Estimates, from a fitted model

# ML-estimated energy of formation [eV/atom]; ML-estimated highest Raman-active frequency [cm-1]; ML-estimated total thermal conductivity [W m⁻¹ K⁻¹]
Ir0.94Co0.06O2 -0.87, 780, 75
KN2Nb -0.91, 950, 7.1
P0.8As0.2Cl3 -0.77, 570, 1.0
Pr8W -0.01, 130, 4.4
AlTi5 -0.17, 310, 11
Br2O5 0.03, 890, 2.2
SmH3 -0.61, 1500, 5.3
Br6Cs2ErK (space group Fm-3m, #225) -2.18, 200, 0.56
Ge7S6 -0.35, 330, 2.1
Rb1.76Cs0.24TeBr6 -1.17, 200, 0.43
Cu11Ge2S10 -0.33, 380, 1.1
I2O2Sr3 -2.68, 410, 1.6
Br3KMn -1.57, 210, 0.8
Ag12As4Se13 -0.14, 250, 0.28
F4In (space group P21/c, #14) -2.29, 610, 4.8
LaO (lanthanum monoxide) -3.13, 300, 43
Ag2As 0.04, 170, 15
CLiNS (space group R3m, #160) -0.40, 2200, 3.9
Au2Cl18K2Sb2Tc -0.98, 430, 0.50
B3Pt2Se -0.22, 850, 18
Bi4La -0.47, 110, 13
PtSe -0.32, 270, 11
Cr2Sn 0.04, 270, 5.4
IK4LuO7Zr2 -2.94, 730, 1.4